Estimates for ideal, clean interfaces

formula, theory, remark, result
YScO₃ (001) [Pnma] covered by Yb (100) [Fm3̄m], surrogate r2SCAN+rVV10, this method failed a lab check: work of separation, work of interfacial separation 1.41 J m⁻²
PdGe (111) [Pnma] covered by W (100) [Im3̄m], surrogate r2SCAN+rVV10, -, work of interfacial separation 4.17 J m⁻²
Ba₃P₄ (110) [Fdd2] covered by Na (100) [Im3̄m], surrogate r2SCAN+rVV10, this method failed a lab check: work of separation, work of interfacial separation 0.52 J m⁻²
P4/mcc NbTe4(100) on Pmn21 WTe2(001), surrogate r2SCAN+rVV10, -, work of interfacial separation 0.3 J m⁻²
Ni₂Si (101) [Pnma] covered by TiSi₂ (111) [Fddd], surrogate r2SCAN+rVV10, -, work of interfacial separation 3.4 J m⁻²
Cmcm Y3Ge4(001) on Fm-3m MgO(100), surrogate r2SCAN+rVV10, this method failed a lab check: work of separation, work of interfacial separation 0.67 J m⁻²
PrHg (100) [Pm3̄m] covered by Li (100) [Im3̄m], surrogate r2SCAN+rVV10, -, work of interfacial separation 1.46 J m⁻²
I4/mcm Ta2Ni(110) on P63/mmc Mg(0001), surrogate r2SCAN+rVV10, -, work of interfacial separation 2.89 J m⁻²
NbN (101̄2) [P6̄m2] covered by SrNb₄O₆ (001) [P4/mmm], surrogate r2SCAN+rVV10, -, work of interfacial separation 2.56 J m⁻²
Ru (0001) [P6₃/mmc] covered by NbRh₃ (100) [Pm3̄m], surrogate r2SCAN+rVV10, -, work of interfacial separation 5.37 J m⁻²
Ca₂SnO₄ (010) [Pbam] covered by AlInAs₂ (100) [P4̄m2] [zincblende (110)], surrogate r2SCAN+rVV10, -, work of interfacial separation 2.11 J m⁻²
P63/mmc Cd(10-11) on Pm-3m ScAl3(100), surrogate r2SCAN+rVV10, -, work of interfacial separation 1.7 J m⁻²
La (001)/AlPO₄ (101̄2) (berlinite type) stack, surrogate r2SCAN+rVV10, this method failed a lab check: a work of adhesion's change between two substrates, work of separation (WoS) 1.27 J m⁻²
Al₄C₃ (0001) [R3̄m] covered by Hf₃AlN (010) [Cmcm], surrogate r2SCAN+rVV10, this method failed a lab check: work of separation, work of interfacial separation 2.51 J m⁻²
Sc (0001)/MoC (101̄0) (tungsten carbide type) stack, surrogate r2SCAN+rVV10, "this method has passed no lab check, and failed one on pairs that react", work of separation (WoS) 5.33 J m⁻²
P-62m TaN(10-10) on R-3c Ni3C(01-12), surrogate r2SCAN+rVV10, -, work of interfacial separation 4.08 J m⁻²
P-1 Bi4O7(010) on Fm-3m Li2S(111), surrogate r2SCAN+rVV10, -, work of interfacial separation 0.9 J m⁻²
FeAs₂ (010) [Pnnm] covered by Ge (110) [Fd3̄m], surrogate r2SCAN+rVV10, -, work of interfacial separation 1.39 J m⁻²
MoP (101̄1) [P6̄m2] covered by CrO₂ (100) [P4₂/mnm], surrogate r2SCAN+rVV10, -, work of interfacial separation 2.51 J m⁻²
Fm-3m PrH2(111) on Immm Sr2PdO3(101), surrogate r2SCAN+rVV10, this method failed a lab check: work of separation, work of interfacial separation 1 J m⁻²
V₅Si₃ (101) [I4/mcm] covered by W₅Si₃ (110) [I4/mcm], surrogate r2SCAN+rVV10, -, work of interfacial separation 4.73 J m⁻²
Ti₃B₄ (001) [Immm] covered by CoSi (111) [P2₁3], surrogate r2SCAN+rVV10, -, work of interfacial separation 4.29 J m⁻²
Ca₂Si (100) [Pnma] covered by Cu₃Al (001) [Pmmn], surrogate r2SCAN+rVV10, this method failed a lab check: work of separation, work of interfacial separation 1.51 J m⁻²
AgBr (100) [Fm3̄m] covered by Fe (110) [Im3̄m], surrogate r2SCAN+rVV10, this method failed a lab check: work of separation, work of interfacial separation 1.37 J m⁻²